# Approximate values from a learned model for real and hypothetical materials (not first-principles results)

We ran ML-DFT-r2SCAN on trigonal BaMgBe2(YO3)2F2 (P-3) and found that its Froehlich coupling parameter of the electron polaron is 4.7.